Estimates, from a fitted model

Columns: ML-estimated band gap [eV]; ML-estimated total thermal conductivity [W/(m K)]; ML-estimated static dielectric constant; ML-estimated heat of formation [eV/atom]
Ga₀.₃₆Al₀.₆₄Se: 2.41 7.5 8.7 -1.0
BaNa₂V₂ZnO₈: 3.32 1.88 11.0 -2.5
Na₄Mg₃Cd₄P₆: 1.51 2.05 16.8 -0.55
ZrSnO₃: 2.65 6.2 18.8 -2.8
O3Bi0.1Sb0.9: 3.06 9.3 14.7 -1.2
Al₀.₀₂Ga₀.₉₈SeBr₇: 2.58 0.68 5.7 -0.56
BaAg2I4 [I-4]: 3.42 0.229 8.1 -1.1
Ce₁₅C₈N₂₅: 3.13 4.32 17.3 -1.4
Tb₀.₀₄Gd₀.₉₆VO₄: 3.75 7.8 11.1 -3.2
KErZnTe3: 1.75 0.99 12.3 -1.2
Rb₂LiYCl₆: 7.24 0.87 8.3 -2.5
Ni₃VO₄: 1.73 9.2 13.1 -1.6
AgCu₀.₈Tl₀.₂SrAsSe₄: 1.54 0.431 15.2 -0.69
CeMg₃As₃: 0.80 2.91 19.7 -1.0
RbBiN₀.₃O₁.₇: 2.21 0.88 12.0 -1.3
HgAs0.05P0.95 [P63/mmc]: 0.80 1.54 21.9 0.00
Bi₈I₂O₁₁: 2.56 1.08 27.6 -1.2
CsSrPbO₃F: 2.49 1.22 16.3 -2.2
SnTe₀.₉₇Cl₀.₀₃: 0.28 3.00 155 -0.31
GaAs₄Te₈: 0.57 0.75 95 -0.12
LaCd₄B₃O₁₀: 3.75 2.14 12.3 -2.3
NiCrSe2: 0.39 2.13 17.1 -0.55
Na₃PTe₃O₁₃: 3.57 2.05 9.2 -1.7
Yb0.68In0.32O: 1.42 2.50 20.7 -2.9